Output of a DFT surrogate.

Ir2Ni2Zn3Y3Ca3 (I4/mmm) by ML-r2SCAN meta-GGA → imaginary part of the dielectric constant due to interband transitions at 1 eV 33.3
BaCaRu2 (Pnma) by ML-r2SCAN meta-GGA → imaginary part of the dielectric constant due to interband transitions at 1 eV 23.0
Y7Mn2Au3NO4 (P4/mmm) by ML-r2SCAN meta-GGA → imaginary part of the dielectric constant due to interband transitions at 1 eV 16.9
calcium magnesium germanide CaMg2Ge2 (P4/nmm) by ML-r2SCAN meta-GGA → imaginary part of the dielectric constant due to interband transitions at 1 eV 7.2
intermetallic Ca2AlGa2 (P3m1) by ML-r2SCAN meta-GGA → imaginary part of the dielectric constant due to interband transitions at 1 eV 23.6
AgCo2Ga4Zn2Ba2 (Imm2) by ML-r2SCAN meta-GGA → imaginary part of the dielectric constant due to interband transitions at 1 eV 32.8
intermetallic Y4Ni3Pd (Pmm2) by ML-r2SCAN meta-GGA → imaginary part of the dielectric constant due to interband transitions at 1 eV 28.1
Y7Ga17Cu5Rh2 (Cmcm) by ML-r2SCAN meta-GGA → imaginary part of the dielectric constant due to interband transitions at 1 eV 37.0
calcium manganese molybdenum oxide Ca3Mn2MoO9 (P-3m1) by ML-r2SCAN+U → imaginary part of the dielectric constant due to interband transitions at 1 eV 7.0
scandium titanium phosphide Sc3TiP4 (Cmmm) by ML-r2SCAN meta-GGA → imaginary part of the dielectric constant due to interband transitions at 1 eV 8.9
intermetallic Ca3GaMg2 (Cmmm) by ML-r2SCAN meta-GGA → imaginary part of the dielectric constant due to interband transitions at 1 eV 12.9
Ti2GeO2 (Immm) by ML-r2SCAN meta-GGA → imaginary part of the dielectric constant due to interband transitions at 1 eV 21.1
intermetallic HfCoAu2 (P4/mmm) by ML-r2SCAN meta-GGA → imaginary part of the dielectric constant due to interband transitions at 1 eV 29.4
intermetallic Ir2TaIn (P4/mmm) by ML-r2SCAN meta-GGA → imaginary part of the dielectric constant due to interband transitions at 1 eV 16.8
intermetallic MnPdSn2 (P4/mmm) by ML-r2SCAN meta-GGA → imaginary part of the dielectric constant due to interband transitions at 1 eV 38.5
aluminum gallium silicide Al4GaSi (P4/mcc) by ML-r2SCAN meta-GGA → imaginary part of the dielectric constant due to interband transitions at 1 eV 69
intermetallic LaMo4Zr8 (I4/mmm) by ML-r2SCAN meta-GGA → imaginary part of the dielectric constant due to interband transitions at 1 eV 47.7
intermetallic Mg3GaRu (Pm-3m) by ML-r2SCAN meta-GGA → imaginary part of the dielectric constant due to interband transitions at 1 eV 21.5
strontium lanthanum manganese oxide SrLa2Mn2O7 (I4/mmm) by ML-r2SCAN+U → imaginary part of the dielectric constant due to interband transitions at 1 eV 4.67
intermetallic Sr2PdAg3Ga4 (P-4m2) by ML-r2SCAN meta-GGA → imaginary part of the dielectric constant due to interband transitions at 1 eV 35.9
zirconium chromium silicide Zr8CrSi3 (C2/m) by ML-r2SCAN meta-GGA → imaginary part of the dielectric constant due to interband transitions at 1 eV 40.0
tantalum hafnium phosphide Ta3HfP4 (Cmmm) by ML-r2SCAN meta-GGA → imaginary part of the dielectric constant due to interband transitions at 1 eV 29.8
intermetallic La2CoGa7 (P-4m2) by ML-r2SCAN meta-GGA → imaginary part of the dielectric constant due to interband transitions at 1 eV 41.3
magnesium nickel bismuth arsenide Mg4Ni2Bi3As4 (Cmmm) by ML-r2SCAN meta-GGA → imaginary part of the dielectric constant due to interband transitions at 1 eV 26.4
molybdenum selenide Mo2Se (P4/nmm) by ML-r2SCAN+rVV10 → imaginary part of the dielectric constant due to interband transitions at 1 eV 22.1
CrB11C12N10 (P4/mmm) by ML-r2SCAN meta-GGA → imaginary part of the dielectric constant due to interband transitions at 1 eV 1.52
Ta4Ge8Te6Se2S3O (P21/m) by ML-r2SCAN+rVV10 → imaginary part of the dielectric constant due to interband transitions at 1 eV 5.61
intermetallic Y5Ta6Ti9In40 (P-6m2) by ML-r2SCAN meta-GGA → imaginary part of the dielectric constant due to interband transitions at 1 eV 40.0
LaSc3In4GaAu9 (Cmmm) by ML-r2SCAN meta-GGA → imaginary part of the dielectric constant due to interband transitions at 1 eV 46.2
BTi3S6 (R-3) by ML-r2SCAN meta-GGA → imaginary part of the dielectric constant due to interband transitions at 1 eV 11.7
Ni2Ga13Cr2Al10Y2 (P-1) by ML-r2SCAN meta-GGA → imaginary part of the dielectric constant due to interband transitions at 1 eV 59
YMgAu2Al2 (Pmmn) by ML-r2SCAN meta-GGA → imaginary part of the dielectric constant due to interband transitions at 1 eV 34.0